Bi1 Co1 In1 Zr4 in Pm, no. 6, Bi_Zr–Zr_Bi double antisite, charge: 0; ML-DFT (r2SCAN); defect formation energy E_form of a closely spaced antisite pair: 2.09 eV
Mo3 Ni1 Ti4 in Pmmm, no. 47, Ti_Mo–Mo_Ti double antisite, charge: 0; ML-DFT (r2SCAN); defect formation energy E_form of a closely spaced antisite pair: -0.12 eV
Ba1 Ni3 Se4 in Cm, no. 8, Ni_Se–Se_Ni double antisite, charge: 0; ML-r2SCAN+rVV10; defect formation energy E_form of a closely spaced antisite pair: 2.89 eV
In2Si5Ir2Pd10 in I-4, Pd and In on each other's sites, charge: 0; ML-DFT (r2SCAN); defect formation energy E_form of a closely spaced antisite pair: 1.60 eV
HgZn3Te4 in P-43m, Zn and Hg on each other's sites, charge: 0; ML-r2SCAN+rVV10; defect formation energy E_form of a closely spaced antisite pair: -0.02 eV
ordered GaSb0.5As1.5 in I41/a, no. 88, As_Ga–Ga_As double antisite, charge: 0; ML-r2SCAN+rVV10; defect formation energy E_form of a closely spaced antisite pair: 1.77 eV
Pt35GeS36 in Pmm2, S and Pt on each other's sites, charge: 0; ML-DFT (r2SCAN); defect formation energy E_form of a closely spaced antisite pair: 2.43 eV
Mn2 Ni8 O13 S1 in Cc, no. 9, Mn_Ni–Ni_Mn double antisite, charge: 0; ML-r2SCAN+U; defect formation energy E_form of a closely spaced antisite pair: 0.13 eV
ordered Ta0.5Nb0.5Ir3 in I4/mmm, no. 139, Ir_Ta–Ta_Ir double antisite, charge: 0; ML-DFT (r2SCAN); defect formation energy E_form of a closely spaced antisite pair: 2.37 eV
La1 Zn1 Zr3 in I4mm, no. 107, Zr_Zn–Zn_Zr double antisite, charge: 0; ML-DFT (r2SCAN); defect formation energy E_form of a closely spaced antisite pair: 0.87 eV
Si(SnN2)2 in Pn-3m, Sn and N on each other's sites, charge: 0; ML-DFT (r2SCAN); defect formation energy E_form of a closely spaced antisite pair: 9.08 eV
Au5 Co1 Os3 Pt1 in P2/m, no. 10, Os_Au–Au_Os double antisite, charge: 0; ML-DFT (r2SCAN); defect formation energy E_form of a closely spaced antisite pair: 0.66 eV
LiAl(SO4)2 in C2/m, S and O on each other's sites, charge: 0; ML-DFT (r2SCAN); defect formation energy E_form of a closely spaced antisite pair: 4.99 eV
PtS in P42/mmc, Pt and S on each other's sites, charge: 0; ML-DFT (r2SCAN); defect formation energy E_form of a closely spaced antisite pair: 4.13 eV
CaZrN2 in I41/amd, Ca and Zr on each other's sites, charge: 0; ML-DFT (r2SCAN); defect formation energy E_form of a closely spaced antisite pair: 0.51 eV
Al7 Dy1 Fe5 in Imm2, no. 44, Fe_Al–Al_Fe double antisite, charge: 0; ML-DFT (r2SCAN); defect formation energy E_form of a closely spaced antisite pair: 0.91 eV
Sm2AlGe6 in C2/m, Sm and Ge on each other's sites, charge: 0; ML-DFT (r2SCAN); defect formation energy E_form of a closely spaced antisite pair: 3.07 eV
Nb2 Sr2 Te7 in P21, no. 4, Sr_Nb–Nb_Sr double antisite, charge: 0; ML-DFT (r2SCAN); defect formation energy E_form of a closely spaced antisite pair: 2.43 eV
Ni6 Si5 in P21/m, no. 11, Ni_Si–Si_Ni double antisite, charge: 0; ML-DFT (r2SCAN); defect formation energy E_form of a closely spaced antisite pair: 1.81 eV
Bi2S3 in P21/c, Bi and S on each other's sites, charge: 0; ML-r2SCAN+rVV10; defect formation energy E_form of a closely spaced antisite pair: 2.48 eV
Mg2 P1 Pd3 in R-3m, no. 166, Pd_Mg–Mg_Pd double antisite, charge: 0; ML-DFT (r2SCAN); defect formation energy E_form of a closely spaced antisite pair: 1.52 eV
Mn7 Pd1 in Im-3m, no. 229, Pd_Mn–Mn_Pd double antisite, charge: 0; ML-DFT (r2SCAN); defect formation energy E_form of a closely spaced antisite pair: -0.06 eV
Ba3 Cu2 O5 in Immm, no. 71, Cu_Ba–Ba_Cu double antisite, charge: 0; ML-DFT (r2SCAN); defect formation energy E_form of a closely spaced antisite pair: 3.55 eV
Cu2 In2 O5 Zn1 in Cm, no. 8, Cu_Zn–Zn_Cu double antisite, charge: 0; ML-DFT (r2SCAN); defect formation energy E_form of a closely spaced antisite pair: 0.47 eV